The numbers that follow are not calculations or measurements: all are machine-learned estimates of what the specified method would give. Some random noise has been added.

Applied to a layer of Cu(111) on a substrate of paratellurite-type TeO2(101) with S at 0.56 monolayer coverage sandwiched between them (remark: not checked against measurements), ML-estimated r2SCAN gives the interfacial work of separation (both surfaces relaxed, impurity retained by the one that binds it more strongly) as 0.0 J/m2.
Within the ML-estimated HSE06 approximation, the complex binding energy (sum of the two neutral formation energies minus that of the neutral pair) for a pair of adjacent defects in La2O3 comprising the S_i defect and the In-on-La substitution takes the value 1.44 eV.
In the case of C40-type TaSi2(11-21) covered first with 2.6e14 C atoms per square centimetre and then with Al(001) (remark: not checked against measurements), the separation energy per unit area (after relaxation, impurity kept on the side that minimizes the energy) from ML-estimated r2SCAN is about 2.1 J/m².
Method: ML-estimated r2SCAN; property: interface segregation energy (referenced to the dopant inside the semiconductor, negative if the best interface site attracts it); structure: the Ag_i defect sitting between the CoSi2 film and the Ge(110) surface (remark: an idealized interface); value: -1.65 eV.
Going by ML-estimated HSE06, the binding energy (energy released when two neutral defects form a neutral pair) for the F interstitial adjacent to the O_Si substitutional defect in SiGe, ordered as zinc blende (the real alloy is random) should be 2.1 eV.
For Ti-ended Mn5Si3-type Ti5Si3(10-11) covered first with 6.6e14 atoms/cm² of H and then with Pb(111) (remark: not checked against measurements), the relaxed adhesion energy (work per area to split the interface, minimized over which surface keeps the impurity) expected from ML-estimated r2SCAN is about 0.95 J/m².
According to ML-estimated r2SCAN, the relaxed interfacial work of separation for the Co(0001)-on-spinel-type MgGa2O4(001) interface carrying Mg at a coverage of 1/4 ML (remark: not checked against measurements) equals 1.8 J/m².
In the case of rutile-type TiO2(101) covered first with Al at 9.0 atoms per nm² and then with Re(0001) (remark: not checked against measurements), the impurity-modified work of separation from ML-estimated r2SCAN is 1.58 J/m².
The ML-estimated HSE06 prediction for the neutral-state binding energy of Sb occupying one O site paired with a single H interstitial at nearest-neighbour distance in crystalline InGaZnO4, with Ga and Zn ordered in rows is 0.9 eV.
In this work, the incremental binding energy (separate cluster and interstitial minus the combined complex, all neutral) for the N4V complex in germanium after capturing an interstitial H atom at the ML-estimated HSE06 level is 2.1 eV.
If ML-estimated HSE06 is used for a pair of adjacent defects in Si comprising the Hf_i defect and an extra Au atom between lattice sites, the resulting binding energy (neutral pair relative to its separate neutral parts, positive if bound) is 1.4 eV.
According to ML-estimated HSE06, the binding energy (cost of moving the two defects far apart, all species neutral) for one Ni atom in an interstitial position with one F atom in place of a host Si atom as its nearest neighbour in Si equals 2.38 eV.
Q: What is the ML-estimated HSE06 neutral-state binding energy for Sb occupying one Si site immediately neighbouring a single Te atom replacing Si in silicon? A: about 0.3 eV.
The entry for the nearest-neighbour configuration of interstitial Zn and substitutional Sb on the Al site in AlN (P63mc) (remark: all defects neutral) records the ML-estimated HSE06 defect-pair binding energy as 0.1 eV.
The value we adopt for the ML-estimated r2SCAN+rVV10 work of separation after relaxation of CuAl2-type Ta2B(101) coated with Au(001), with F at an areal density of 13.0 nm^-2 at the boundary (remark: this method has passed no lab check, and failed one on pairs that react) is about 0.16 J/m².
What does ML-estimated r2SCAN give for the relaxed work of separation (impurity left on the energetically preferred surface) of Cu(111)/TeO2(101) (paratellurite structure) with S at an areal density of 11.6 nm^-2 between film and substrate (remark: not checked against measurements)? 0.00 J/m2.
